Formula; Symmetry; Theory; Predicted band-gap energy [eV]
BaB3N4H; Pnma; ML-HSE; 3.8